{"formula": "La2As3S", "sg": "P2_1/m", "xc": "ML-r²SCAN", "plasma frequency [eV]": 3.0}
{"formula": "Zr3In", "sg": "I-42m", "xc": "ML-r²SCAN", "plasma frequency [eV]": 2.0}
{"formula": "Ti2MoMn", "sg": "P4/mmm", "xc": "ML-r²SCAN", "plasma frequency [eV]": 4.7}
{"formula": "Ni8SbP2", "sg": "C2/m", "xc": "ML-r²SCAN", "plasma frequency [eV]": 3.6}
{"formula": "Sb2Pd2Ga", "sg": "C2/c", "xc": "ML-r²SCAN", "plasma frequency [eV]": 3.9}
{"formula": "La3Rh4Hf13", "sg": "Pm-3n", "xc": "ML-r²SCAN", "plasma frequency [eV]": 2.1}
{"formula": "TiAu3In", "sg": "C2/c", "xc": "ML-r²SCAN", "plasma frequency [eV]": 3.0}
{"formula": "Ca5La10Ni5Ir3Pd2", "sg": "P4/mmm", "xc": "ML-r²SCAN", "plasma frequency [eV]": 2.3}
{"formula": "Ca5Rh2Sb", "sg": "I4/mcm", "xc": "ML-r²SCAN", "plasma frequency [eV]": 2.1}
{"formula": "DyMn2In", "sg": "Fm-3m", "xc": "ML-r²SCAN", "ħω_p (r²SCAN) [eV]": 3.1}
{"formula": "Co12P7", "sg": "P-6", "xc": "ML-r²SCAN", "plasma frequency [eV]": 1.4}
{"formula": "MgNb3Ru4", "sg": "C2/c", "xc": "ML-r²SCAN", "plasma frequency [eV]": 3.1}
{"formula": "ZrNi2Rh2Au5", "sg": "Cmmm", "xc": "ML-r²SCAN", "plasma frequency [eV]": 3.4}
{"formula": "Ca4In3Sn", "sg": "P4/mmm", "xc": "ML-r²SCAN", "plasma frequency [eV]": 5.7}
{"formula": "Pt12AgZn3", "sg": "P4/mmm", "xc": "ML-r²SCAN", "plasma frequency [eV]": 5.4}
{"formula": "La7RuPt4", "sg": "Cm", "xc": "ML-r²SCAN", "plasma frequency [eV]": 2.5}
{"formula": "La5Ag52Au10", "sg": "C2/m", "xc": "ML-r²SCAN", "plasma frequency [eV]": 3.8}
{"formula": "MgHf2Rh4Zn", "sg": "Amm2", "xc": "ML-r²SCAN", "plasma frequency [eV]": 3.1}
{"formula": "CaFe4SbAs3", "sg": "P-31m", "xc": "ML-r²SCAN", "plasma frequency [eV]": 1.8}
{"formula": "FeCoSn4", "sg": "I4/mmm", "xc": "ML-r²SCAN", "plasma frequency [eV]": 3.2}
{"formula": "MnPdSn2", "sg": "I4/mmm", "xc": "ML-r²SCAN", "plasma frequency [eV]": 4.6}
{"formula": "Sc5AuGa4", "sg": "P4/mmm", "xc": "ML-r²SCAN", "plasma frequency [eV]": 3.3}
{"formula": "Lu6Mn15Tl10Ru12", "sg": "P-42m", "xc": "ML-r²SCAN", "plasma frequency [eV]": 1.8}
{"formula": "Ba2NiPd3Sb4", "sg": "P-4m2", "xc": "ML-r²SCAN", "plasma frequency [eV]": 3.8}
{"formula": "Al12Ga6Sb", "sg": "P-1", "xc": "ML-r²SCAN", "plasma frequency [eV]": 6.8}
{"formula": "Ca2CoAu3", "sg": "R-3m", "xc": "ML-r²SCAN", "plasma frequency [eV]": 3.1}
{"formula": "Ba2La5Tl9Ag6", "sg": "R-3m", "xc": "ML-r2SCAN, from the Fermi surface", "mean plasma frequency [eV]": 2.3}
{"formula": "La3Al3PtZr2", "sg": "P-62m", "xc": "ML-r²SCAN", "plasma frequency [eV]": 2.5}
{"formula": "FeIr2", "sg": "Immm", "xc": "ML-r2SCAN, from the Fermi surface", "mean plasma frequency [eV]": 4.9}
{"formula": "TaVZnNi4Ru", "sg": "R3", "xc": "ML-r²SCAN", "plasma frequency [eV]": 2.1}
{"formula": "Sr2CoHfN", "sg": "P4/mmm", "xc": "ML-r²SCAN", "plasma frequency [eV]": 2.6}
{"formula": "Si5Zn2Ga2", "sg": "P-1", "xc": "ML-r²SCAN", "plasma frequency [eV]": 3.1}